Estimates from a network trained on simulations for real and hypothetical materials (not first-principles results)

Compound & Symmetry & Functional & Shear modulus G [GPa] \\
\hline
Na2Ti2Co3O10 & P4/m & ML-r2SCAN+U & 52 \\
Eu$_2$PBr$_2$ & P-3m1 & ML-r2SCAN+rVV10 & 15 \\